The numbers that follow are not calculations or measurements: all are machine-learned estimates of what the specified method would give. Some random noise has been added.

This section concerns a substitutional Zn atom placed at the ZrCr2-on-Si (001) interface (remark: an idealized interface), whose dopant segregation energy (best interface site relative to the semiconductor interior, negative if the interface is preferred) in ML-predicted r²SCAN is -2.6 eV.
Note that the ML-predicted r²SCAN dopant segregation energy for Nb at an interstitial site placed at the ScSi-on-Si (111) interface (remark: an idealized interface) is about -1.6 eV.
For the separation energy per unit area (after relaxation, impurity kept on the side that minimizes the energy) for the K (110)/TaN (110) (rock salt structure) junction incorporating 9.8e14 atoms/cm² of C (remark: not checked against measurements), the ML-predicted r²SCAN value is 1.69 J m-2.
The entry for Li on the Zr site adjacent to Cu on the Zr site (Li_Zr–Cu_Zr) in monoclinic zirconia records the ML-predicted HSE binding energy for neutral pair from neutral constituents (isolated defects minus complex) as -0.4 eV.
The short answer is that the ML-predicted HSE interstitial binding energy (relative to the existing neutral cluster and a distant neutral interstitial, positive if bound) for the complex formed when the Co interstitial joins a cluster of two Be substituted next to a vacancy in Ge is about 2.7 eV.
Checked the ML-predicted HSE binding energy (positive if they attract) (between neutral defects) for P on O's site next to S on O's site in α-Al2O3 (R-3c) and got 1.1 eV.
The E_b (energy cost of separating the pair) for neutral pair from neutral constituents obtained with ML-predicted HSE for the complex formed by Ni at the Ga position and Mn at the Ga position in 3C-gallium phosphide is 0.18 eV.
Q: What is the ML-predicted r²SCAN relaxed interfacial work of separation for the Ga (010)-on-Sr-terminated SrVO3 (001) (cubic perovskite type) interface carrying 5.5 atoms of B per square nanometre (remark: not checked against measurements)? A: about 1.24 J m-2.
If ML-predicted r²SCAN is used for an interface holding S at a coverage of 0.29 ML between Cr (110) and LiTaO3 (10-10) (lithium niobate type) (remark: not checked against measurements), the resulting work of separation (relaxed separated slabs minus the joined interface, per unit area, with the impurity on its preferred side) is 0.21 J m-2.
What does ML-predicted r²SCAN give for the bulk-to-interface transfer energy (dopant energy at the best interface site minus that in the semiconductor) of the TiIr/Si (001) interface with Ge at a site normally held by Si (remark: an idealized interface)? -0.2 eV.
ML-predicted HSE predicts the complex binding energy (energy released on pairing) for neutral defects for Cu on Al's site next to Ti on Al's site in α-Al2O3 (R-3c) to be 5.6 eV.
Modelling the complex formed by an interstitial Pd atom and an interstitial Pt atom (Pd_i–Pt_i) in CaF2 (Fm-3m) with ML-predicted HSE, one finds that the binding energy (neutral defects, energy cost of separating the pair) is 1.8 eV.
[ML-predicted r²SCAN+rVV10] The relaxed work of adhesion for an interface holding O at a dose of 1.7e14 cm^-2 between Ni (001) and YF3 (111) (β-YF3 type) (remark: this method failed a lab check: a work of adhesion's change between two substrates) is about 0.82 J m-2.
Entry for a V_Si-F_i pair in hafnon (HfO4Si): ML-predicted HSE pair binding energy for neutral pair from neutral constituents (positive if bound) = 2.79 eV.
Applied to the Ti_Ge–Ru_i pair in quartz-type germania, ML-predicted HSE gives the binding energy of the complex for neutral defects (energy released on pairing) as 1.3 eV.
